Estimates for ideal, clean interfaces

{"formula": "P6/mmm LaZn5(0001)/C2/c SnNb2O6(100) junction", "xc": "surrogate r2SCAN+rVV10", "remark": "this method failed a lab check: work of separation", "interface separation energy [J m⁻²]": 1.27}
{"formula": "R3m Sb2TeSe2(0001)/P-3m1 Pd3P2S8(0001) junction", "xc": "surrogate r2SCAN+rVV10", "interface separation energy [J m⁻²]": 0.16}
{"formula": "P2_13 FeSi(100)/I-42m Cu2CdSiTe4(001) junction", "xc": "surrogate r2SCAN+rVV10", "interface separation energy [J m⁻²]": 1.79}
{"formula": "C2/c LaNbO4(010)/I4_1/amd ZrSiO4(110) junction", "xc": "surrogate r2SCAN+rVV10", "interface separation energy [J m⁻²]": 0.7}
{"formula": "Fm-3m TaN(100)/F-43m GaN(100) junction", "xc": "surrogate r2SCAN+rVV10", "remark": "this method failed a lab check: work of separation", "interface separation energy [J m⁻²]": 4.46}
{"formula": "P63/mmc Ti(10-11) on R3m InSe(0001)", "xc": "surrogate r2SCAN+rVV10", "remark": "this method failed a lab check: work of separation", "interface separation energy [J m⁻²]": 2.39}
{"formula": "P4/mbm Nb3B2(100)/Fm-3m Al(111) junction", "xc": "surrogate r2SCAN+rVV10", "interface separation energy [J m⁻²]": 3.75}
{"formula": "Fm-3m K2Te(111)/Fd-3m Co3O4(111) junction", "xc": "surrogate r2SCAN+rVV10", "interface separation energy [J m⁻²]": 1.17}
{"formula": "film of Sc(0001) on BeO(11−20) (wurtzite structure)", "xc": "surrogate r2SCAN+rVV10", "remark": "this method failed a lab check: a work of adhesion's change between two substrates", "work of interfacial separation per unit area [J m⁻²]": 1.27}
{"formula": "Cmcm CaAg(010)/P-3m1 Hf2N2S(0001) junction", "xc": "surrogate r2SCAN+rVV10", "remark": "this method failed a lab check: work of separation", "interface separation energy [J m⁻²]": 1.22}
{"formula": "P6/mmm YSi2(10-11)/P6_3/mmc Mg(10-10) junction", "xc": "surrogate r2SCAN+rVV10", "interface separation energy [J m⁻²]": 1.48}
{"formula": "I4/m Ti5Se4(100) on I4/mcm Nb5Si3(110)", "xc": "surrogate r2SCAN+rVV10", "interface separation energy [J m⁻²]": 1.97}